Output of a DFT surrogate (not simulated directly).

Formula, Symmetry, System, Method, Remark, Result
C17H18N2O, P21, -, ML-r2SCAN+rVV10, -, formation energy -0.1 eV per atom
NdBe2BN3H, "P-62c, #190", -, ML-r2SCAN, -, valence-band hole effective mass 1.1 m_e
non-crystalline Al0.71Sr0.19Si0.1O1.455, -, -, ML-r2SCAN, a learned potential made the glass, formation energy -3.2 eV per atom
CuInTe2(103) [I-42d]/AgCd2GaS4(110) [Pmn2_1], -, -, ML-r2SCAN+rVV10 with HSE06 band edges, -, valence band offset of CuInTe2 with respect to AgCd2GaS4 1.4 eV
LaHf3N (lanthanum hafnium nitride), "Pmn2_1, #31", (010)-oriented surface, ML-r2SCAN, -, surface energy γ 1.3 J/m2
Y3Nb2VO9, P-3m1, at 300 K, ML-r2SCAN+U, -, κ_lat without phonon-isotope scattering 3 W m⁻¹ K⁻¹
KNaLi2Fe4Si8O24, "P-1, #2", -, ML-r2SCAN+U, -, predicted E_gap 3.0 eV
β-Al1.5In0.25Ga0.25O3/β-Al0.5In0.25Ga1.25O3 interface on β-Al1.5Ga0.5O3(010), -, -, an ML model of a dielectric-dependent hybrid with spin–orbit coupling, this method failed a lab check, valence band offset of β-Al1.5In0.25Ga0.25O3 with respect to β-Al0.5In0.25Ga1.25O3 -0.3 eV
non-crystalline C68N32 (mass density 2.759 g cm⁻³), -, -, ML-r2SCAN+rVV10, a learned potential made the glass, Young's modulus 440 GPa
Be15WS16 (beryllium tungsten sulfide), "I-43m, #217", (100)-oriented surface, ML-r2SCAN+rVV10, -, ionisation energy 4.8 eV
TiPt3Al2 intermetallic, "P-3m1, #164", (01-11)-oriented surface, an ML model of the study of adsorption in HSE06+D4 (starting from r2SCAN's structures), -, ΔE_ads of S (HSE06-D4) -2.1 eV
Zr5Sc5As4P2, "P6_3/mmc, #194", -, ML-r2SCAN, -, predicted E_gap 0.0 eV